Surrogate-model predictions

When the ZrSi(001)/Ca₂Si(011) interface is calculated with surrogate r2SCAN+rVV10 (remark: this method failed a lab check: work of separation), the ideal work of separation is 1.51 J/m². We ran surrogate r2SCAN+rVV10 on the Bi₂Ir₂O₇(110)/AlInAs₂(100) [zincblende (110)] interface (remark: this method failed a lab check: work of separation) and found that its ideal work of separation is 1.85 J/m². When the TiO(20-1)/InTe(111) interface is calculated with surrogate r2SCAN+rVV10, the ideal work of separation is 1.68 J/m². When the NiSi₂(111)/MoO₃(100) interface is calculated with surrogate r2SCAN+rVV10 (remark: this method failed a lab check: work of separation), the ideal work of separation is 1.41 J/m². When the TaN(10-10) (P-6m2)/NdOCl(001) interface is calculated with surrogate r2SCAN+rVV10 (remark: this method failed a lab check: work of separation), the ideal work of separation is 0.44 J/m². We ran surrogate r2SCAN+rVV10 on the hexagonal C(0001)/Y₅Ge₃(0001) interface and found that its ideal work of separation is 1.02 J/m². We ran surrogate r2SCAN+rVV10 on the InSe(0001) (P6₃/mmc)/Na₂Se(111) interface and found that its ideal work of separation is 0.21 J/m². We ran surrogate r2SCAN+rVV10 on the WSi₂(110)/TiSi₂(021) (Cmcm) interface and found that its ideal work of separation is 2.84 J/m². We ran surrogate r2SCAN+rVV10 on P6222 TaGe2(10-10) on I-42d CdSnP2(110) (remark: this method failed a lab check: work of separation) and found that its ideal work of separation is 1.77 J/m². When the SrNbO₃(010)/AgGaS₂(101) interface is calculated with surrogate r2SCAN+rVV10 (remark: this method failed a lab check: work of separation), the ideal work of separation is 1.21 J/m². We ran surrogate r2SCAN+rVV10 on Pm-3m PdCu3(110) on I4/mcm CuAl2(101) and found that its ideal work of separation is 3.5 J/m². We ran surrogate r2SCAN+rVV10 on the InN(11-20)/Li₂S(110) interface and found that its ideal work of separation is 0.82 J/m². We ran surrogate r2SCAN+rVV10 on the Ti₃SiC₂(0001)/CaWO₄(001) interface (remark: this method failed a lab check: work of separation) and found that its ideal work of separation is 2.56 J/m². We ran surrogate r2SCAN+rVV10 on Ag(001) bonded to rock salt-type VN(110) (remark: this method has passed no lab check, and failed one on pairs that react) and found that its ideal work of separation is 1.97 J/m². We ran surrogate r2SCAN+rVV10 on Fd-3m ZrW2(110) on P63/mmc Pt2B(0001) and found that its ideal work of separation is 5.06 J/m². We ran surrogate r2SCAN+rVV10 on the V₂B₃(010)/PrB₆(111) interface and found that its ideal work of separation is 3.19 J/m². When the rhombohedral Al₂O₃(0001)/SmSI(0001) interface is calculated with surrogate r2SCAN+rVV10, the ideal work of separation is 0.47 J/m². When the Ti₈Se₃(20-1)/Ca₄As₂O(001) interface is calculated with surrogate r2SCAN+rVV10 (remark: this method failed a lab check: work of separation), the ideal work of separation is 1.46 J/m². When the AlB₂(0001)/Nb₃Au(110) interface is calculated with surrogate r2SCAN+rVV10, the ideal work of separation is 4.87 J/m². When Pm-3m PbTiO3(110) on P-3m1 SnS2(0001) is calculated with surrogate r2SCAN+rVV10, the ideal work of separation is 0.33 J/m². When Pm-3m VIr3(100) on Pnnm PtGe2(110) is calculated with surrogate r2SCAN+rVV10, the ideal work of separation is 4 J/m². We ran surrogate r2SCAN+rVV10 on the β-Co(100)/RuAs₂(101) interface (remark: this method failed a lab check: work of separation) and found that its ideal work of separation is 2.89 J/m². We ran surrogate r2SCAN+rVV10 on the Ta₂B(101)/TiSb₂(110) interface and found that its ideal work of separation is 3.22 J/m². We ran surrogate r2SCAN+rVV10 on the Sc₂O₂S(0001)/Pr₂O₂Te(101) interface and found that its ideal work of separation is 0.51 J/m².